Approximate values from a learned model for known or invented materials (not simulated directly).

We ran ML-r2SCAN meta-GGA on a (100)-oriented surface of TaZrHg₂O₆ in C2/m and found that its work function is 5.65 eV. We ran ML-r²SCAN+rVV10 with HSE06 band edges on the CaSc₂O₄(001)/CuBSe₂(101) heterojunction and found that its valence offset (film less substrate) is -2.67 eV. We ran ML-r²SCAN+U on AuNi₂AgSc₄O₈ in Cm and found that its shear modulus is 52 GPa. We ran ML-r2SCAN meta-GGA on CuAgGeF₆ in P3̄1c and found that its bulk modulus is 40.5 GPa. When monolayer InSe on Ti3C2Cl2 is calculated with ML-r²SCAN+rVV10, the unrelaxed work of separation is 0.22 J/m². When a (111)-oriented surface of ZrHf₇N₈H₈ in F4̄3m is calculated with ML-r2SCAN meta-GGA, the ionization potential is 5.11 eV. When the Sc₅Sn₃/Si(110) metal-semiconductor junction is calculated with ML-r²SCAN with HSE06 band edges (remark: this method failed a lab check), the electron barrier is 0.27 eV. When amorphous In–Sn–Al–O (24 at.% In, 9.5 at.% Sn, 4.6 at.% Al and 61.9 at.% O) is calculated with ML-r²SCAN+rVV10 (remark: a learned potential made the glass), the Young's modulus is 116 GPa. We ran ML-HSE06 hybrid DFT on GdScO3 in Pnma (remark: without LO-TO splitting) and found that its highest zone-center phonon frequency is 674 cm⁻¹. When a (100)-oriented surface of Hf₃Gd₄O₁₂ in P1̄ is calculated with ML-r2SCAN meta-GGA, the surface energy is 1.23 J/m². When Ti₄BiLu₃O₁₄ in R3̄m is calculated with ML-HSE06 hybrid DFT, the electronic permittivity is 5.33. We ran ML-r²SCAN+rVV10 on Zn₂P₂S₆ in Pn3̄ (T/K = 300) and found that its isotopically pure lattice thermal conductivity is 1.00 W/(m K). When Cr₂Al₂FeCu₅O₁₀ in C2/m is calculated with ML-r²SCAN+U, the estimated band gap is 1.44 eV. We ran ML-r2SCAN meta-GGA on ScZr in Pmma and found that its resistivity at 300 K is 74 μΩ cm. When amorphous Ag₃Ge₂Si₅ is calculated with ML-r2SCAN meta-GGA (remark: a learned potential made the glass), the static dielectric constant is 20.8. We ran ML-DD-RSH-CAM on the S vacancy in CoAsS in P2₁3 (remark: further charges may be stable) and found that its transition level above valence band (+1/0) is 0.56 eV. When amorphous Si–Ti–O–N (29.3 at.% Si, 5.6 at.% Ti, 56 at.% O and 9.1 at.% N) is calculated with ML-r²SCAN with HSE06's shift (remark: a learned potential made the glass; this method failed a lab check), the estimated Tauc gap is 4.14 eV. We ran ML-r2SCAN meta-GGA on NiRu₇Ge₁₆ in Pmm2 and found that its estimated band gap is 0.00 eV. We ran ML-r2SCAN meta-GGA on amorphous La–Si–Al–Sc–O (21.3 at.% La, 12.7 at.% Si, 2.2 at.% Al, 1.1 at.% Sc and 62.5 at.% O) (remark: a learned potential made the glass) and found that its estimated gap with tail states is 4.41 eV. When the InGaAs (In content 81.25%)/In₀.₁₂₅Al₀.₅Ga₀.₃₇₅As₀.₂₅Sb₀.₇₅ interface on InP(001) is calculated with ML-HSE06 + SOC (remark: this method failed a lab check), the hole barrier from the first layer into the second is -0.41 eV. We ran ML-r2SCAN meta-GGA on Ra2NdInO5 in P1 and found that its bulk modulus is 93 GPa. We ran ML-r2SCAN meta-GGA on amorphous GeTeSe (atomic ratio Ge:Te:Se = 29:27:44) (remark: a learned potential made the glass) and found that its static dielectric constant is 12.6. When a (211)-oriented surface of cubic Cu₅Lu is calculated with ML-r2SCAN meta-GGA, the surface energy is 1.68 J/m². When the PtIn₂(111)/KTaO₃(100) interface is calculated with ML-r²SCAN+rVV10 (remark: this method failed a lab check), the work of separation is 0.51 J/m².